Estimates for ideal, clean interfaces

[ML-predicted r2SCAN+rVV10] HfSi₂ (010) (Cmcm)/RbAlF₄ (111) (P4/mbm) (remark: this method failed a lab check: work of separation): work of separation = 1.02 J/m^2